Na2TiTe3 [I-42d]
functional: ML-r2SCAN+rVV10
mean electron mass: 1.9 electron masses

Mg3Ga12As14 [P3m1, no. 156], (0001) slab, from the bulk band edges
functional: ML-r2SCAN meta-GGA
ionization potential: 4.7 eV

LiCdBTe3 [C2221]
functional: ML-r2SCAN+rVV10
predicted band gap: 1.7 eV

glassy Hf0.39Ti0.28La0.2Al0.13O1.835
functional: ML-r2SCAN+rVV10
remark: a learned potential made the glass
Young's modulus: 121 GPa

amorphous Ti53Cu47 oxynitride with 20% N
functional: ML-r2SCAN+rVV10
remark: a learned potential made the glass
density: 4.7 g/cm³

CuAu5Ga4 [C2/m, no. 12]
functional: ML-r2SCAN meta-GGA
energy of formation: -0.1 eV per atom

NaAlMnWO6 [P21, no. 4]
functional: ML-r2SCAN+U, with HSE06's ε∞
static permittivity: 19

SrZn2O3 [Immm, no. 71], Ba on the Sr site, growth conditions giving the lowest defect formation energy
functional: ML-r2SCAN with HSE06 band edges
remark: further charges may be stable
formation energy with Fermi level in mid gap: 0.4 eV

fcc Au(111) covered by hexagonal PtSn(10-10), lattice match 4
functional: ML-r2SCAN+rVV10
remark: this method failed a lab check
work of separation: 1.8 J/m²

Ba3LaBi3 [R3c, no. 161], temperature: 300
functional: ML-r2SCAN meta-GGA
mean lattice thermal conductivity with one isotope of each element at 300 K by the Boltzmann equation in r2SCAN: 0.9 W/(m K)

AlTi3C2S2 [P3m1, no. 156]
functional: ML-r2SCAN meta-GGA
plasma frequency: 3.1 eV

V(110) in contact with Mo-terminated A15-structured Mo3Si(001)
functional: ML-r2SCAN+rVV10
remark: this method failed a lab check
work of separation: 4.8 J/m²